## orthorhombic SrGe2O5 (Pnma), V_Sr migration, ion charge: 2, path: the easiest
ML-HSE06 on a learned potential's paths results
migration barrier: 2.02 eV

## orthorhombic CsTaTeO6 (Imma), (0 0 1) surface
an ML model of the study of adsorption in HSE06 (starting from r2SCAN's structures) results
adsorption energy E_ads of H at the HSE06 level: -1.53 eV

## trigonal Ca2TeS (P3m1), (11-20) surface
ML-r2SCAN+rVV10 results
ionization potential: 4.89 eV

## monolayer PbI2 on NiAl(110)
ML-r2SCAN+rVV10 results
work of separation without relaxation: 0.23 J/m2